Crystal	Symmetry	System	Theory	Result
Na3AuO2	P42/mnm	at 300 K	ML-r2SCAN meta-GGA	isotopically pure lattice thermal conductivity 2.75 W/(m K)
BaSiTeO₆	P312, No. 149	absolute temperature 300 K	ML-r2SCAN meta-GGA	isotopically pure lattice thermal conductivity 9.1 W/(m K)
Li₂GeSe₃	R-3c, No. 167	-	ML-r2SCAN+rVV10	mean lattice thermal conductivity with one isotope of each element at 300 K by the Boltzmann equation in r2SCAN 1.50 W/(m K)
Na₃Fe₃BiClO₇	P1, No. 1	absolute temperature 300 K	ML-r2SCAN meta-GGA	isotopically pure lattice thermal conductivity 1.98 W/(m K)
Dy₂TeWCl₂O₈	P1, No. 1	absolute temperature 300 K	ML-r2SCAN meta-GGA	isotopically pure lattice thermal conductivity 1.68 W/(m K)
BaAl₄As₂O₁₂	I4/m, No. 87	absolute temperature 300 K	ML-r2SCAN meta-GGA	isotopically pure lattice thermal conductivity 12.6 W/(m K)
calcium indium phosphide Ca₃In₂P₄	C2/c, No. 15	-	ML-r2SCAN+rVV10	mean lattice thermal conductivity with one isotope of each element at 300 K by the Boltzmann equation in r2SCAN 1.63 W/(m K)
SrSc₄Si₂PbO₁₂	C2, No. 5	absolute temperature 300 K	ML-r2SCAN meta-GGA	isotopically pure lattice thermal conductivity 2.07 W/(m K)
DySbO4	C2/c	at 300 K	ML-r2SCAN meta-GGA	isotopically pure lattice thermal conductivity 6.9 W/(m K)
Sr₆Al₆P₄O₂₅	P-1, No. 2	absolute temperature 300 K	ML-r2SCAN meta-GGA	isotopically pure lattice thermal conductivity 1.74 W/(m K)
ScAsSi₂O₈	I-4m2, No. 119	absolute temperature 300 K	ML-r2SCAN meta-GGA	isotopically pure lattice thermal conductivity 17.6 W/(m K)
Ca3GaN3	P21/c	at 300 K	ML-r2SCAN meta-GGA	isotopically pure lattice thermal conductivity 3.07 W/(m K)
K₂Lu₃P₃Ir₂Se₁₃	P-1, No. 2	-	ML-r2SCAN+D4	mean lattice thermal conductivity with one isotope of each element at 300 K by the Boltzmann equation in r2SCAN 0.55 W/(m K)
rubidium neodymium sulfide RbNdS₂	R-3m, No. 166	absolute temperature 300 K	ML-r2SCAN+rVV10	isotopically pure lattice thermal conductivity 3.9 W/(m K)
Si₁₆BO₁₄N	P-42m, No. 111	-	ML-r2SCAN meta-GGA	mean lattice thermal conductivity with one isotope of each element at 300 K by the Boltzmann equation in r2SCAN 12.6 W/(m K)
rubidium copper thorium telluride Rb₂Cu₂ThTe₄	C2/m, No. 12	-	ML-r2SCAN+rVV10	mean lattice thermal conductivity with one isotope of each element at 300 K by the Boltzmann equation in r2SCAN 1.00 W/(m K)
zirconium lanthanum oxide Zr₂La₂O₇	P2₁/c, No. 14	absolute temperature 300 K	ML-r2SCAN meta-GGA	isotopically pure lattice thermal conductivity 1.83 W/(m K)
K₂PbOTe	P-1, No. 2	-	ML-r2SCAN meta-GGA	mean lattice thermal conductivity with one isotope of each element at 300 K by the Boltzmann equation in r2SCAN 0.75 W/(m K)
strontium tin arsenide SrSn₂As₂	P-1, No. 2	-	ML-r2SCAN meta-GGA	mean lattice thermal conductivity with one isotope of each element at 300 K by the Boltzmann equation in r2SCAN 1.99 W/(m K)
CsO	P-43n	at 300 K	ML-r2SCAN meta-GGA	isotopically pure lattice thermal conductivity 1.30 W/(m K)
sodium germanide NaGe	P2₁/c, No. 14	temperature: 300	ML-r2SCAN meta-GGA	mean lattice thermal conductivity with one isotope of each element at 300 K by the Boltzmann equation in r2SCAN 0.61 W/(m K)
ordered Ga₀.₅Al₀.₅P	P3m1, No. 156	temperature: 300	ML-r2SCAN+rVV10	mean lattice thermal conductivity with one isotope of each element at 300 K by the Boltzmann equation in r2SCAN 68 W/(m K)
bismuth tin vanadium oxide BiSnVO₆	P-31c, No. 163	absolute temperature 300 K	ML-r2SCAN meta-GGA	isotopically pure lattice thermal conductivity 2.00 W/(m K)
magnesium beryllium oxide MgBeO₂	I-42d, No. 122	temperature: 300	ML-r2SCAN meta-GGA	mean lattice thermal conductivity with one isotope of each element at 300 K by the Boltzmann equation in r2SCAN 35 W/(m K)